Estimates, from a fitted model

# ML-estimated band-gap energy [electronvolts]; ML-estimated bulk modulus [GPa]
EuBi(AgS<sub>3</sub>)<sub>2</sub> = 1.04 52
BaBe2Sb2 [P-3m1] = 0.60 51
K<sub>6</sub>Ge<sub>2</sub>Se<sub>7</sub> = 2.44 17
K<sub>2</sub>Nb<sub>3.96</sub>Ta<sub>0.04</sub>Se<sub>4</sub>O<sub>19</sub> = 3.62 42
In0.87Ga0.13As = 0.49 60
K2CrS2IO9 = 2.65 32
GaAs<sub>0.9</sub>Sb<sub>0.1</sub> = 1.13 72
IrSbYO<sub>4</sub>F [#123] = 1.92 110
ScCu<sub>0.95</sub>Fe<sub>0.05</sub>O<sub>2</sub> = 3.67 150
Zn0.9Cd0.1S = 3.39 75
Ga<sub>0.68</sub>Sb<sub>1.32</sub>Te<sub>0.15</sub> = 0.65 44
Cd1.98GaAgHg0.02S4 = 2.21 61
RbAl5S6 = 3.04 32
Al<sub>0.91</sub>Sc<sub>0.09</sub>N [#186] = 5.65 190
Yb2BP3O12 = 4.25 90
Na<sub>3</sub>CrNS<sub>3</sub> = 1.82 26
KNa8(B7O12)3 = 4.77 38
CaAg<sub>2</sub>SnSe<sub>4</sub> = 1.29 39
Sc2ZnTe4 = 0.59 43
AlGaSe<sub>3</sub> = 2.65 42
Na<sub>2</sub>Al<sub>2</sub>CdSe<sub>5</sub> = 2.93 32
Ga<sub>2</sub>HgO<sub>4</sub> = 2.98 160
MgGa<sub>2</sub>Se<sub>3</sub>O [#1] = 2.98 46
Gd<sub>3</sub>GaS<sub>6</sub> = 2.77 75